Machine-learning estimates, not calculations

monoclinic Ga2O3, interstitial carbon atom complexed with a scandium-for-gallium substitution
functional: ML-predicted HSE06
remark: shallow levels aren't counted
(+1/0) charge transition level above the VBM: 3.21 eV

baddeleyite-type HfO2, interstitial sodium atom complexed with an interstitial hydrogen atom
functional: ML-predicted HSE06
remark: shallow levels aren't counted
(+2/0) charge transition level above the VBM: 3.74 eV

A-type La2O3, phosphorus-for-lanthanum substitution complexed with a germanium-for-lanthanum substitution
functional: ML-HSE06
remark: shallow levels aren't counted
(+3/+1) charge transition level above the VBM: 3.19 eV

C (Fd-3m), B on C's site next to Ti on C's site
functional: ML-predicted HSE06
remark: shallow levels aren't counted
(+1/0) charge transition level above the VBM: 0.66 eV

InGaZnO4 (P2/m), K on In's site next to N on O's site, an ordered alloy
functional: ML-estimated HSE06
remark: shallow levels aren't counted
(+1/−2) charge transition level above the VBM: 1.95 eV

wurtzite AlN (P63mc), Zn on Al's site next to interstitial N
functional: surrogate HSE06
remark: shallow levels aren't counted
(−1/−2) charge transition level above the VBM: 3.51 eV

diamond cubic Si (Fd-3m), Mn on Si's site next to P on Si's site
functional: surrogate HSE06
remark: shallow levels aren't counted
(+1/0) charge transition level above the VBM: 0.51 eV

rhombohedral LaAlO3 (R-3c), Nb on La's site next to interstitial Ni
functional: ML-estimated HSE06
remark: shallow levels aren't counted
(−1/−2) charge transition level above the VBM: 5.18 eV

wurtzite GaN, interstitial oxygen atom complexed with a scandium-for-gallium substitution
functional: ML-estimated HSE06
remark: shallow levels aren't counted
(+1/0) charge transition level above the VBM: 0.32 eV

hexagonal GeO2, tantalum-for-germanium substitution complexed with a hafnium-for-germanium substitution
functional: ML-HSE06
remark: shallow levels aren't counted
(+1/0) charge transition level above the VBM: 4.96 eV

B4 ZnO, hafnium-for-zinc substitution complexed with a copper-for-zinc substitution
functional: surrogate HSE06
remark: shallow levels aren't counted
(+2/+1) charge transition level above the VBM: 1.87 eV

cubic GaAs, gallium on the arsenic site complexed with a carbon-for-arsenic substitution
functional: surrogate HSE06
remark: shallow levels aren't counted
(−1/−2) charge transition level above the VBM: 0.78 eV

anatase TiO2 (I4_1/amd, no. 141), interstitial chlorine atom complexed with a carbon-for-titanium substitution
functional: ML-estimated HSE06
remark: shallow levels aren't counted
(0/−1) charge transition level above the VBM: 3.25 eV

cubic Sc2O3 (Ia-3, no. 206), carbon-for-scandium substitution complexed with a bromine-for-oxygen substitution
functional: ML-predicted HSE06
remark: shallow levels aren't counted
(+4/+2) charge transition level above the VBM: 0.36 eV

h-BN (P6_3/mmc, no. 194), indium-for-boron substitution complexed with a beryllium-for-boron substitution
functional: estimated HSE06
remark: shallow levels aren't counted
(+1/0) charge transition level above the VBM: 0.43 eV

ceria (CeO2), interstitial hydrogen atom complexed with an interstitial cobalt atom
functional: ML-estimated HSE06
remark: shallow levels aren't counted
(+4/+3) charge transition level above the VBM: 1.38 eV